# ML estimates (not first-principles results)

formula  symmetry  functional  remark  result
CdIrZr₂  Pmmm  ML-DFT (r2SCAN)  -  heat of formation -0.52 eV atom⁻¹
Ca4MgZr  F-43m  ML-DFT (r2SCAN)  -  estimated band gap 0.00 eV
Re₄MoCa₃O₂₀  Cc  ML-DFT (r2SCAN)  -  bulk modulus 29.8 GPa
As–Sb–S glass (13 at.% As, 33 at.% Sb and 54 at.% S)  -  ML-r²SCAN+D3  a learned potential made the glass  estimated electronic band gap ignoring tail states 1.75 eV